Properties predicted by machine learning for real and hypothetical materials.

Compound & Space group & Functional & Imaginary dielectric function ε$_2$ (interband only) at 1.25 eV \\
\hline
Ta$_2$MnNbCo$_2$Rh$_3$ & P2/m, no. 10 & ML-r²SCAN & 34.3 \\
Sc$_6$Cd$_2$InRe$_3$Sb$_{14}$ & P$\bar{3}$m1, no. 164 & ML-r²SCAN+rVV10 & 18.8 \\